Mg2In3Bi2 in P-1 by ML-r2SCAN meta-GGA => smallest principal Drude plasma energy ħω_p 4.41 eV
Au6Zn3Al2Gd2 in P4_2/nmc, #137 by ML-r2SCAN meta-GGA => imaginary part of the interband dielectric function at 0.5 eV 106